| Formula | Space group | System | Method | Remark | Result |
|---|---|---|---|---|---|
| Tb3CuSnSe7 | P63 | - | ML-HSE | 4f levels left out | predicted energy band gap 1.96 eV |
| crystalline Mo3AlN4/a-ZrO2 interface | - | - | ML-r²SCAN | a learned potential made the glass; this method failed a lab check | gate electrode EWF 3.73 eV |
| Ba12Ir2Au | I41/amd | - | ML-r²SCAN | - | bulk modulus 12.1 GPa |
| K2Na(SeO3)(HSeO3)·2H2O | Pnma | - | ML-r2SCAN+rVV10 | without LO-TO splitting | highest-frequency Γ mode without LO–TO splitting 3603 cm^-1 |
| strontium tin oxide Sr3Sn2O7 | I4/mmm | (112) surface, from the bulk band edges | ML-r²SCAN | - | IP 4.89 eV |
| Fe(110)/Y2SiO5(001) interface | - | - | ML-r2SCAN+rVV10 with HSE06 band edges | - | ΦBn 2.91 eV |
| lanthanum platinum phosphide La2Pt12P7 | P-6 | (10-11) surface | ML-r2SCAN+rVV10 | - | γ_surf 1.21 J/m^2 |
| mercury cadmium selenide HgCd4Se5 | R3m | (11-20) surface, from the bulk band edges | ML-r2SCAN+rVV10 | - | IP 5.77 eV |
| HgMnTe3O12 | Fmm2 | - | ML-r²SCAN | - | G-modulus 51 GPa |
| rhodium vanadium oxide RhVO4 | I41md | (100) surface | ML-r²SCAN | - | IP 6.40 eV |
| glassy Ga7Sb38Te55 | - | - | ML-r²SCAN | a learned potential made the glass | dielectric constant κ (static) 37.9 |
| La in Ti at 750 K | - | - | ML-r²SCAN | - | ΔG_seg (bulk → GB) -0.42 eV |
| Li4Mg2Ti5VO16 | P21 | - | ML-r2SCAN+U | - | me* 13.0 mₑ |
| TiB2/Si(110) stack, with segregated In | - | - | ML-r²SCAN | - | interface energy per unit area 1.91 J/m^2 |
| molybdenum iodide MoI3 | Pmmn | (121) surface | ML-r2SCAN+rVV10 | - | γ_surf 0.20 J/m^2 |
| glassy Ge25Sb33Se42 | - | - | an ML model of a learned potential | - | volumetric mass density 5.15 g/cm^3 |
| yttrium nickel oxide YNiO2 | C2/m | - | ML-r2SCAN+U | - | valence-band hole effective mass 4.3 mₑ |
| Ba2Cu2BiRuF14 | P21/c | - | ML-HSE | - | predicted energy band gap 2.81 eV |
| amorphous Al70Sr21As9 oxide | - | - | ML-r²SCAN | a learned potential made the glass | formation energy -3.08 eV/atom |
| C10H10O6 | P-1 | - | ML-r²SCAN | - | electronic part of the relative permittivity (εel) 2.84 |
| scandium gold silicide Sc2AuSi | Amm2 | - | ML-r²SCAN | - | G-modulus 56 GPa |
| MgPtIrO6 | P-31c | - | ML-r²SCAN | - | bulk modulus 138 GPa |
| BaSn0.25Ti0.75O3–PbSn0.5Ti0.5O3 heterointerface, pseudomorphic on PbTiO3(001) | - | - | an ML model of a dielectric-dependent hybrid with spin–orbit coupling | this method failed a lab check | VBM of BaSn0.25Ti0.75O3 relative to PbSn0.5Ti0.5O3 -0.93 eV |
| ZnBeSi2N4 | P21 | - | ML-r²SCAN | - | bulk modulus 224 GPa |
| barium lanthanum manganese oxide BaLa3Mn4O10 | Cc | - | ML-r2SCAN+U and HSE06 | - | electronic part of the relative permittivity (εel) 5.26 |
| PtS2 monolayer contacted by NiSi2(111) | - | - | ML-r2SCAN+rVV10 | - | Wad (unrelaxed) 0.73 J/m^2 |
| MnAl intermetallic | Cmcm | - | ML-r²SCAN | - | room-temperature resistivity 21.5 μΩ cm |
| β-Al0.5In0.25Lu1.25O3/β-Al0.75In0.5Ga0.75O3 on β-Ga2O3(−201) | - | - | an ML model of a dielectric-dependent hybrid with spin–orbit coupling | this method failed a lab check | CBM of β-Al0.75In0.5Ga0.75O3 relative to β-Al0.5In0.25Lu1.25O3 -1.20 eV |
| CdSbS2Br | C2/m | samarium dopant on a cadmium site | ML-HSE | further charges may be stable; 4f levels left out | trap level Et − Ev (0/+1) 2.23 eV |
| francium yttrium manganese selenide FrYMnSe3 | Cmcm | - | ML-r2SCAN+rVV10 | - | G-modulus 16.4 GPa |
| Ti2MoFe intermetallic | Fm-3m | (211) surface | ML-r²SCAN | - | workfunction 3.79 eV |
| glassy 69.8SrO·18.3Ta2O5·11.8SiO2 | - | - | ML-r²SCAN | a learned potential made the glass | predicted electronic gap counting tail states 3.97 eV |